| Crystal | Space group | Case | Functional | Result |
|---|---|---|---|---|
| Cu₉Sb₃As₅Se₂₀ | I4̄2m | Cu diffusion via vacancies, path: the easiest | ML-r²SCAN on a learned potential's paths | barrier height for migration 0.84 eV |
| Pt₃Sn(111) bonded to SnO2-terminated BaSnO₃(001) | - | - | ML-r²SCAN+rVV10 with HSE06 band edges | electron barrier height 0.58 eV |